Estimated by a model fitted to DFT

Formula  Theory  Remark  Interfacial work of separation [J/m2]
hexagonal Nb₃Se₄(11-20) grown on rutile IrO₂(101)  estimated r²SCAN+rVV10  -  1.73
cubic LaP(100) grown on cubic AgSbF₆(100)  estimated r²SCAN+rVV10  -  1.36
orthorhombic Ir₃Si₄(100) grown on bcc Ta(110)  estimated r²SCAN+rVV10  -  4.28
Pm-3m FeNi3(110) on Pnma Ca2Sn(100)  estimated r²SCAN+rVV10  this method failed a lab check: work of separation  1.97
cubic Co₂MnSi(110) grown on rhombohedral BiAlO₃(11-20)  estimated r²SCAN+rVV10  this method failed a lab check: work of separation  1.83
C54-structured TiSi₂(111) covered by Pd(001)  estimated r²SCAN+rVV10  this method has passed no lab check, and failed one on pairs that react  4.32
L21 Co₂MnAl(100) grown on tetragonal Mn₃Ga(001)  estimated r²SCAN+rVV10  -  4.8
tetragonal ZrSiSe(001) grown on L12 Ni₃Si(100)  estimated r²SCAN+rVV10  -  2.13
orthorhombic ScGe(111) grown on cubic YSb(100)  estimated r²SCAN+rVV10  -  1.33
orthorhombic ZrSi(010) grown on orthorhombic Ir₂Si(001)  estimated r²SCAN+rVV10  -  3.84
tetragonal Y₂BiO₂(001) grown on rock-salt ErAs(100)  estimated r²SCAN+rVV10  -  1.75
tetragonal ZnGa₂Te₄(100) grown on hexagonal InGaO₃(11-20)  estimated r²SCAN+rVV10  -  0.53
tetragonal W₅Si₃(100) grown on cubic NbO(100)  estimated r²SCAN+rVV10  -  2.95
tetragonal MnIr(101) grown on tetragonal Y₂BiO₂(001)  estimated r²SCAN+rVV10  -  2.56
Fm-3m MgO(100) on P42/ncm AuI(001)  estimated r²SCAN+rVV10  -  0.27
fcc Pb(111) grown on fcc Ni(100)  estimated r²SCAN+rVV10  -  2.78
bcc Na(100) grown on tetragonal ZnSnAs₂(110)  estimated r²SCAN+rVV10  this method failed a lab check: work of separation  1.21
cubic CsAu(110) grown on tetragonal PbTiO₃(100)  estimated r²SCAN+rVV10  -  0.71
orthorhombic Cu₃Ge(001) grown on rock-salt KH(100)  estimated r²SCAN+rVV10  this method failed a lab check: work of separation  0.85
monoclinic Pt₃Si(10-1) grown on monoclinic Hf₂Te(001)  estimated r²SCAN+rVV10  -  2.12
hexagonal Cr₂AlC(0001) grown on tetragonal HfSiS(001)  estimated r²SCAN+rVV10  -  2.46
Cmcm YSi(010) on P-3m1 MgI2(01-11)  estimated r²SCAN+rVV10  this method failed a lab check: work of separation  0.78
P-3m1 Ho2O2Se(01-11) on R-3m GeSb2Te4(0001)  estimated r²SCAN+rVV10  -  0.28
fluorite-type PtIn₂(110) grown on fcc Ni(111)  estimated r²SCAN+rVV10  -  2.98